{"formula": "Fm-3m TiN(100) on F-43m CdS(110)", "xc": "ML-r2SCAN+rVV10 with HSE06 band edges", "remark": "this method failed a lab check", "electron barrier [eV]": 0.08}
{"formula": "MgOs5Si", "sg": "P4/mmm", "xc": "ML-r2SCAN", "plasma frequency [eV]": 4.66}
{"formula": "VNi20Ga2Y6", "sg": "Fm-3m", "xc": "ML-r2SCAN", "formation energy [eV/atom]": -0.36}
{"formula": "Y3Sc2Sn3", "sg": "P63/mcm", "case": "pair of Y_Sn and Sn_Y antisite defects, charge: 0", "xc": "ML-r2SCAN", "energy to exchange two nearby atoms [eV]": 3.58}
{"formula": "W in Al at 900 K", "xc": "ML-r2SCAN", "free energy of segregation to grain boundaries [eV]": -0.34}
{"formula": "Rh3PdZn4", "sg": "Cm", "xc": "ML-r2SCAN", "formation energy [eV/atom]": -0.42}
{"formula": "FeCo (110) (Pm-3m) with a cadmium fluoride (111) (Fm-3m) overlayer", "xc": "ML-r2SCAN+rVV10", "remark": "this method failed a lab check", "work of separation [J/m²]": 1.46}
{"formula": "CsAgF5", "sg": "Immm", "xc": "ML-r2SCAN+rVV10", "hole mass [m_e]": 0.303}
{"formula": "BaGaSn", "sg": "P2/m", "xc": "ML-r2SCAN", "estimated band gap [eV]": 0.00}
{"formula": "film of dimolybdenum boride on CdZnTe2 (001)", "xc": "ML-r2SCAN with HSE06 band edges", "remark": "this method failed a lab check", "electron barrier [eV]": 0.86}
{"formula": "C12H12I3N2Sb", "sg": "P-1", "xc": "ML-r2SCAN+rVV10", "mean electron effective mass [m_e]": 3.3}
{"formula": "non-crystalline Hf0.7Ta0.15La0.11Sc0.04O2", "xc": "ML-r2SCAN with HSE06's shift", "remark": "a learned potential made the glass; this method failed a lab check", "estimated Tauc gap [eV]": 5.13}
{"formula": "niobium gallium carbide (0001) (P63/mmc) deposited on barium stannate (110) (Pm-3m)", "xc": "ML-r2SCAN+rVV10 with HSE06 band edges", "remark": "this method failed a lab check", "electron barrier [eV]": -0.69}
{"formula": "La8Te3SO8", "sg": "P-6m2", "xc": "ML-r2SCAN", "mean electron effective mass [m_e]": 0.88}
{"formula": "CaMnZr2O6(10-11) surface", "sg": "R3", "case": "from the bulk band edges", "xc": "ML-r2SCAN+U", "ionization energy [eV]": 4.86}
{"formula": "RbBiTe2", "sg": "P21/c", "xc": "ML-HSE06", "estimated band gap [eV]": 1.36}
{"formula": "NiPtSe4", "sg": "P2/m", "xc": "ML-r2SCAN+rVV10", "shear modulus [GPa]": 29.2}
{"formula": "RbMgAlB4H18", "sg": "Pmn21", "xc": "ML-HSE06", "electronic permittivity": 2.39}
{"formula": "MgSe/In0.375Al0.625P on In0.625Al0.375As(001)", "xc": "ML-HSE06 with spin–orbit coupling", "remark": "this method failed a lab check", "electron barrier from the first layer into the second [eV]": -0.49}
{"formula": "a-Fe0.76Hf0.17P0.07", "xc": "ML-r2SCAN", "remark": "a learned potential made the glass; the modulus is about 15% above a fully relaxed glass's", "Young's modulus [GPa]": 134}
{"formula": "BiWO4", "sg": "C2/m", "case": "pair of Bi_W and W_Bi antisite defects, charge: 0", "xc": "ML-r2SCAN+U", "energy to exchange two nearby atoms [eV]": 2.23}
{"formula": "Mn4SiP4H15", "sg": "P21/c", "xc": "ML-r2SCAN+rVV10", "estimated band gap [eV]": 0.96}
{"formula": "ordered In0.75Al0.25Sb", "sg": "P-43m", "case": "H_i center", "xc": "an ML model of the study of a defect (r2SCAN+rVV10, against HSE06's band edges)", "remark": "further charges may be stable", "defect's formation energy in mid-gap, under the growth that favours it [eV]": 1.87}
{"formula": "MgZn3S4", "sg": "P-43m", "case": "interstitial Zn, in the growth that favours it most", "xc": "ML-r2SCAN+rVV10 with HSE06 band edges", "remark": "further charges may be stable", "formation energy with Fermi level in mid gap [eV]": 1.84}
{"formula": "C6H11ClN2O", "sg": "I-4", "xc": "ML-HSE06", "estimated band gap [eV]": 6.02}
{"formula": "NaTl3Cr2V2Cl12(11-1) surface", "sg": "P1", "xc": "ML-r2SCAN+D4", "ionization energy [eV]": 4.78}
{"formula": "VS4O12", "sg": "P21", "xc": "ML-r2SCAN+U", "mean electron effective mass [m_e]": 23.1}
{"formula": "non-crystalline aluminum tantalum oxynitride (Ta/(Al+Ta) = 0.17, N/(N+O) = 0.73)", "xc": "ML-r2SCAN+rVV10", "remark": "a learned potential made the glass", "Young's modulus [GPa]": 201}
{"formula": "Mn6(PO4)4·H2O", "sg": "Cc", "xc": "ML-r2SCAN+U+rVV10", "formation energy [eV/atom]": -2.31}
{"formula": "monolayer BiOCl on In(101)", "xc": "ML-r2SCAN+rVV10 with HSE06 band edges", "remark": "this method failed a lab check", "electron barrier [eV]": -0.31}
{"formula": "Fe2TcSr", "sg": "Pbcm", "xc": "ML-r2SCAN", "formation energy [eV/atom]": 0.21}
{"formula": "In0.4375Al0.3125Ga0.25P/Al0.875Ga0.125As0.75P0.25 (substrate: Ge(001))", "xc": "ML-HSE06 with spin–orbit coupling", "remark": "this method failed a lab check", "hole barrier from the first layer into the second [eV]": -0.09}